La2Mg6Sn3 (P-62m, No. 189) / ML-DFT (r2SCAN) / estimated electronic band gap 0.00 eV